Rough figures, taken from calculations and perturbed at random

When a lanthanum substitutional on hafnium in ferroelectric orthorhombic HfO2 is calculated with approximate HSE (remark: the host may rearrange around La_Hf(+1)), the (+1/0) charge transition level above the VBM is 0.49 eV.